Estimated by a model fitted to DFT

CeO2(111) deposited on Ba2NF(01-12)
functional: ML-r2SCAN+rVV10
W_sep: 0.8 J/m²

LiPb(01-12) deposited on CdZnTe2(112) [zincblende (110)]
functional: ML-r2SCAN+rVV10
remark: this method failed a lab check: work of separation
W_sep: 0.57 J/m²

NbTe4(100) deposited on ScPtSb(110)
functional: ML-r2SCAN+rVV10
remark: this method failed a lab check: work of separation
W_sep: 1.12 J/m²

I41/a CaWO4(101) on P21/c Sr2B2O5(100)
functional: ML-r2SCAN+rVV10
W_sep: 1.39 J/m²

Ni(111) in contact with LaScO3(010) (orthorhombic perovskite structure)
functional: ML-r2SCAN+rVV10
remark: this method failed a lab check: a work of adhesion's change between two substrates
W_sep: 1.44 J/m²

AlTi4N3(0001) deposited on HfS2(0001)
functional: ML-r2SCAN+rVV10
remark: this method failed a lab check: work of separation
W_sep: 2.38 J/m²

Im-3m W(100) on P4/mmm TiAl(001)
functional: ML-r2SCAN+rVV10
W_sep: 5.55 J/m²

V3B2(201) deposited on tetragonal YSi2(001)
functional: ML-r2SCAN+rVV10
W_sep: 3.36 J/m²

Pt(001) on Zr-ended ZrB2(0001) (aluminium diboride structure)
functional: ML-r2SCAN+rVV10
remark: this method has passed no lab check, and failed one on pairs that react
W_sep: 6.65 J/m²

TiN(100) deposited on CrSb(10-10)
functional: ML-r2SCAN+rVV10
W_sep: 0.66 J/m²

Co2FeAl(111) deposited on SnS(100)
functional: ML-r2SCAN+rVV10
remark: this method failed a lab check: work of separation
W_sep: 1.8 J/m²

CuAl(001) deposited on ZnGa2O4(100)
functional: ML-r2SCAN+rVV10
remark: this method failed a lab check: work of separation
W_sep: 2.33 J/m²

MgTe(10-10) deposited on Tm2O2S(01-11)
functional: ML-r2SCAN+rVV10
W_sep: 0.64 J/m²

Fe(110) on S-ended Ti2SC(0001) (211 MAX structure)
functional: ML-r2SCAN+rVV10
remark: this method has passed no lab check, and failed one on pairs that react
W_sep: 2.55 J/m²

MnS(100) deposited on tetragonal ZrO2(100)
functional: ML-r2SCAN+rVV10
W_sep: 1.25 J/m²

Ga(010) in contact with MgB2(10−11) (aluminium diboride structure)
functional: ML-r2SCAN+rVV10
remark: this method has passed no lab check, and failed one on pairs that react
W_sep: 2.04 J/m²